amorphous Fe34Nb26B27Zr13 was studied in ML-DFT-r2SCAN (remark: a learned potential made the glass), where its volumetric mass density equals 7.29 g/cm3. Within ML-r2SCAN+rVV10, amorphous Ge₀.₃Sb₀.₂₆Se₀.₄₄ (remark: a learned potential made the glass) is found to have a volumetric mass density of 5.12 g/cm3.